Values estimated by a neural network for materials that may not exist (not simulated directly):

an ML model of the study of adsorption in HSE06 (starting from r2SCAN's structures) run on SrPtAs (space group P213), (110) surface finished: adsorption energy E_ads of CO calculated with the HSE06 hybrid functional = -1.3 eV